# Neural-network predictions (not simulated directly)

Formula, Symmetry, Case, Theory, Remark, Result
P63/mmc Zn(0001) on I-42d CuGaS2(101), -, -, ML-r²SCAN+rVV10, this method failed a lab check, interface separation energy 0.72 J/m²
Sc6RhSe2, P-62m, (10-10) surface, ML-r2SCAN, -, WF 3.17 eV